Surrogate-model predictions

estimated r2SCAN+rVV10 run on trigonal Ag2F(01-11) grown on tetragonal La2O2Te(103) (remark: this method failed a lab check: work of separation) finished: work of separation = 1.26 J/m²
estimated r2SCAN+rVV10 run on tetragonal PdHg(110) grown on tetragonal Ti2N(111) finished: work of separation = 3.02 J/m²
estimated r2SCAN+rVV10 run on orthorhombic MgGeN2(100) grown on rhombohedral TlErS2(0001) finished: work of separation = 0.32 J/m²
estimated r2SCAN+rVV10 run on cubic PbF2(110) grown on cubic K2Pt(110) finished: work of separation = 0.74 J/m²
estimated r2SCAN+rVV10 run on trigonal CdAs2O6(10-10) grown on hexagonal BaNiO3(11-20) finished: work of separation = 1.2 J/m²
estimated r2SCAN+rVV10 run on cubic MgPd(111) grown on tetragonal PdHg(110) finished: work of separation = 2.41 J/m²
estimated r2SCAN+rVV10 run on film of Os(0001) on orthorhombic perovskite-structured LaInO3(010) (remark: this method failed a lab check: a work of adhesion's change between two substrates) finished: work of separation = 2.4 J/m²
estimated r2SCAN+rVV10 run on hexagonal NbSi2(10-10) grown on cubic CoSi2(110) finished: work of separation = 3.27 J/m²